ML estimates for known or invented materials (not first-principles results):

ML-r2SCAN+rVV10 run on MgRh2 (space group P63/mmc) finished: modulus of rigidity = 62 GPa
ML-r2SCAN run on Tl2Cu2HfS4 (space group C2/m) finished: modulus of rigidity = 23.4 GPa